Surrogate-model predictions

{"compound": "HfB2(0001)/6H SiC(0001)B interface", "method": "ML-r2SCAN+rVV10", "remark": "this method failed a lab check: work of separation", "separation work [J m⁻²]": 6.39}
{"compound": "I41/amd CaCrO4(100) on I41/amd YVO4(100)", "method": "ML-r2SCAN+rVV10", "separation work [J m⁻²]": 1.27}
{"compound": "LaCu2(0001)/cubic ZnS(110) interface", "method": "ML-r2SCAN+rVV10", "remark": "this method failed a lab check: work of separation", "separation work [J m⁻²]": 1.25}
{"compound": "Nb3Sn(110)/V3B4(001) interface", "method": "ML-r2SCAN+rVV10", "separation work [J m⁻²]": 5.11}
{"compound": "NbFeSb(110)/Cs2SnCl6(110) interface", "method": "ML-r2SCAN+rVV10", "separation work [J m⁻²]": 1.49}
{"compound": "P63/mmc Re(0001) on R-3m TlBiS2(0001)", "method": "ML-r2SCAN+rVV10", "remark": "this method failed a lab check: work of separation", "separation work [J m⁻²]": 0.7}
{"compound": "SnO(001)/AlSb(100) interface", "method": "ML-r2SCAN+rVV10", "separation work [J m⁻²]": 0.5}
{"compound": "CuTe(001)/Cr2AlC(0001) interface", "method": "ML-r2SCAN+rVV10", "separation work [J m⁻²]": 2.18}
{"compound": "Ti3AlC(100)/YGe3(010) interface", "method": "ML-r2SCAN+rVV10", "separation work [J m⁻²]": 2.87}
{"compound": "PbS(111)/BaZrO3(100) interface", "method": "ML-r2SCAN+rVV10", "separation work [J m⁻²]": 0.8}
{"compound": "Pm-3m TiIr3(100) on P-421c Pd4S(110)", "method": "ML-r2SCAN+rVV10", "separation work [J m⁻²]": 5.03}
{"compound": "P63/mmc Ru(0001) on R-3 ZnTiO3(0001)", "method": "ML-r2SCAN+rVV10", "remark": "this method failed a lab check: work of separation", "separation work [J m⁻²]": 1.38}